Estimated by a model fitted to DFT

crystal, symmetry, system, functional, remark, result
ordered Hf₀.₅Zr₀.₅O₂, "Pc, #7", "Oᵢ-Ga_Hf, an ordered alloy", estimated DFT-HSE06, shallow levels aren't counted, (+/-) thermodynamic transition level above the valence band edge 1.3 eV
4H-SiC, "P6₃mc, #186", Cᵢ-Mn_Si, estimated DFT-HSE06, -, "pairing energy (Fermi level at the valence band maximum, positive if bound) 0.61 eV"
ZnGaInO₄, "P2/m, #10", "S_O-Mg_Ga, an ordered alloy", ML-estimated DFT-HSE06, -, "pairing energy (Fermi level at the valence band maximum, positive if bound) 2.89 eV"
monoclinic HfO2, P21/c, C on O's site next to interstitial Fe, estimated DFT-HSE06, -, "pairing energy (C_O²⁻ + Feᵢ⁰ → (C_O-Feᵢ)²⁻, positive if bound) 0.65 eV"
rhombohedral LaAlO3, R-3c, Ca on La's site next to Na on La's site, ML-DFT-HSE06, -, "pairing energy (neutral pair from neutral constituents, positive if bound) 0.69 eV"
GaN, -, W_Ga-Si_Ga, ML-DFT-HSE06, -, "pairing energy (Si_Ga⁺ + W_Ga³⁺ → (Si_Ga-W_Ga)⁴⁺, positive if bound) -1.43 eV"
bixbyite In₂O₃, "Ia3̄, #206", Si_O-Si_In, ML-DFT-HSE06, shallow levels aren't counted, (3+/+) thermodynamic transition level above the valence band edge 2.05 eV
TiO2, P42/mnm, "Fe migration by the interstitial mechanism, rutile, charge +3", surrogate DFT-HSE06, -, migration barrier 1.36 eV